Approximate values from a learned model for possibly hypothetical materials (not calculations):

| Formula | Space group | System | Functional | Remark | Result |
|---|---|---|---|---|---|
| BaLaMgTe3 | Pnma | (112) surface | ML-BEEF-vdW, on RPBE's structures | - | adsorption energy of O by BEEF-vdW -2.11 eV |
| CaHF$_{13}$Sb$_{2}$ | P2$_{1}$/c, No. 14 | - | ML-DFT-HSE06 | - | predicted band gap 7.32 eV |
| CsIr2P2 | C2/m | (11-1) surface | ML-DFT-r2SCAN | - | surface energy 0.59 J/m2 |
| Fm$\bar{3}$m NbN(100) deposited on Immm LiC(011) | - | - | ML-r²SCAN+rVV10 | this method failed a lab check | work of separation 0.89 J/m² |